Machine-learning estimates, not calculations

film of Zr(0001) on Ta-ended ε-Fe2N-structured Ta2N(0001) | ML-predicted r²SCAN+rVV10 (remark: this method has passed no lab check, and failed one on pairs that react) | work of separation W_sep 4.51 J/m^2
Nb(110)/Ti2N(111) interface | ML-predicted r²SCAN+rVV10 | work of separation W_sep 4.44 J/m^2
Fm-3m Th(100) on P42/mnm Ti2N(111) | ML-predicted r²SCAN+rVV10 | work of separation W_sep 2.77 J/m^2
P-3m1 Co2AlSi2(0001) on Pnma SrY2O4(100) | ML-predicted r²SCAN+rVV10 (remark: this method failed a lab check: work of separation) | work of separation W_sep 1.09 J/m^2
KNdS2(0001)/Ba2ZnSb2(010) interface | ML-predicted r²SCAN+rVV10 | work of separation W_sep 0.33 J/m^2
Co2Si(100)/Nb3Se4(10-10) interface | ML-predicted r²SCAN+rVV10 | work of separation W_sep 2.41 J/m^2
AuSn(10-11)/MgF2(100) interface | ML-predicted r²SCAN+rVV10 (remark: this method failed a lab check: work of separation) | work of separation W_sep 0.31 J/m^2
F-43m ScNiSb(110) on Pnma SrTa2O6(001) | ML-predicted r²SCAN+rVV10 | work of separation W_sep 1.32 J/m^2
P6/mmm SrPd5(10-10) on R-3m MgB9N(10-11) | ML-predicted r²SCAN+rVV10 (remark: this method failed a lab check: work of separation) | work of separation W_sep 3.47 J/m^2
Pm-3m YbHg(110) on P-6m2 TaN(10-10) | ML-predicted r²SCAN+rVV10 | work of separation W_sep 2.01 J/m^2
I4/mmm WSi2(001) on F-43m AlSb(110) | ML-predicted r²SCAN+rVV10 (remark: this method failed a lab check: work of separation) | work of separation W_sep 1.55 J/m^2
Y(0001) on AlPO4(10−12) (berlinite structure) | ML-predicted r²SCAN+rVV10 (remark: this method failed a lab check: a work of adhesion's change between two substrates) | work of separation W_sep 1.94 J/m^2
Hf5Si3(0001)/BeTe(111)A interface | ML-predicted r²SCAN+rVV10 (remark: this method failed a lab check: work of separation) | work of separation W_sep 2.74 J/m^2
CoAl(110)/Ta2C(0001) interface | ML-predicted r²SCAN+rVV10 | work of separation W_sep 5.04 J/m^2
Ti2InN(0001)/MnS(100) interface | ML-predicted r²SCAN+rVV10 (remark: this method failed a lab check: work of separation) | work of separation W_sep 2.7 J/m^2
Ru(10-11)/Ca3BiN(110) interface | ML-predicted r²SCAN+rVV10 (remark: this method failed a lab check: work of separation) | work of separation W_sep 1.69 J/m^2